These calculated values have been blurred a little, so none is exact

polar orthorhombic HfO2, nearest-neighbour configuration of substitutional Ti on the Hf site and an interstitial H atom | approximate HSE06 | defect-pair binding energy for Ti_Hf(0) + H_i(+1) → Ti_Hf–H_i(+1) 0.14 eV